ML estimates for materials that may not exist (not simulated directly).

VFeNi2P4 (space group Pmm2) | ML-DFT-r2SCAN | Drude plasma frequency: 2.8 eV
LaZnGa2 (space group Cmcm) | ML-DFT-r2SCAN | plasma energy ħω_p (r2SCAN): 3.8 eV
Tm2Ru3As5 (space group Ibam) | ML-DFT-r2SCAN | Drude plasma frequency: 2.0 eV
MgRh3 (space group Pmmn) | ML-DFT-r2SCAN | Drude plasma frequency: 3.8 eV
Ti5Co (space group P6_3/mmc) | ML-DFT-r2SCAN | Drude plasma frequency: 2.3 eV
Rb16La3Pa2SnO13 (space group P4/mmm) | ML-DFT-r2SCAN | Drude plasma frequency: 1.4 eV
LaAl6CuNi5Hg2 (space group Cmmm) | ML-DFT-r2SCAN | Drude plasma frequency: 4.6 eV
Ca4N2SbP (space group P-6m2) | ML-DFT-r2SCAN | Drude plasma frequency: 3.6 eV
Ta7Mn3CrIr3Pt18 (space group P3m1) | ML-DFT-r2SCAN | Drude plasma frequency: 2.3 eV
Sr5Ca2Zn2 (space group Cmce) | ML-DFT-r2SCAN | Drude plasma frequency: 2.2 eV
Si5Mo2Pd (space group Pbam) | ML-DFT-r2SCAN | Drude plasma frequency: 2.4 eV
Ti4AlRh (space group Cmcm) | ML-DFT-r2SCAN | Drude plasma frequency: 2.5 eV
MnCu4Zn (space group C2/m) | ML-DFT-r2SCAN | Drude plasma frequency: 5.7 eV
Pd4Mn3 (space group Pnn2) | ML-DFT-r2SCAN | Drude plasma frequency: 3.1 eV
LaCu2Ta (space group Pmmn) | ML-DFT-r2SCAN | Drude plasma frequency: 3.1 eV
SrMg5Bi3 (space group Cmcm) | ML-DFT-r2SCAN | Drude plasma frequency: 2.5 eV